# Surrogate-model predictions for real and hypothetical materials (not first-principles results)

According to ML-r²SCAN, Ba1 Ca2 In2 Sn2 (R-3m, No. 166) has a shear modulus μ of 22.9 GPa. According to ML-HSE, LiAg3Bi4S8 (R-3m) has a predicted band gap Eg of 1.10 eV. At the ML-r2SCAN with HSE06's shift level, amorphous B95Sr5 oxide (remark: a learned potential made the glass; this method failed a lab check) shows a predicted Tauc bandgap Eg of 7.72 eV. According to ML-r2SCAN+rVV10 with HSE06 band edges, the Au(111)/AlF3(11-20) interface (remark: this method failed a lab check) has a barrier height ΦBn of 2.04 eV. At the ML-r²SCAN level, C and Ga on each other's sites in C48 Ga8 Li19 (P3m1, No. 156) (charge: 0) shows a formation energy of a close antisite pair of 2.85 eV. According to ML-HSE, the (100) surface of Lu1 O4 P1 (P21/c, No. 14) (from the bulk band edges) has an E_vac − E_VBM of 8.57 eV. At the ML-HSE level, Pb2MoTiO6 (R3m) shows a static relative permittivity of 81. According to ML-r2SCAN+rVV10, amorphous Ta0.65Mg0.35O1.975 (remark: a learned potential made the glass) has a per-atom formation energy of -3.04 eV/atom. According to ML-r²SCAN, Au3 Ba3 Sr1 (P21/m, No. 11) has a formation energy of -0.70 eV/atom. At the ML-r2SCAN+rVV10 level, Cd1 Hf2 Mo1 N5 (P1, No. 1) shows a bulk modulus K of 190 GPa. At the ML-r2SCAN with HSE06 band edges level, a Be_Sn center in Ag2 Be1 Se4 Sn1 (I-4, No. 82) (in the growth that favours it most) (remark: further charges may be stable) shows an energy of defect formation with the Fermi level at the gap centre of 1.16 eV. At the ML-r²SCAN level, the (110) surface of Co1 Fe4 N4 (P-43m, No. 215) shows a surface formation energy of 1.31 J/m2.